Estimated by a model fitted to DFT

Compound  Functional  Remark  Work per unit area to separate the interface into two free surfaces [J/m^2]
ThRh$_3$ (100)/Pb$_2$ZrTiO$_6$ (110) [perovskite (100)] stack  ML-estimated r2SCAN+rVV10  this method failed a lab check: work of separation  2.64
CdTe (100)/ScPtSb (100) stack  ML-estimated r2SCAN+rVV10  -  1.41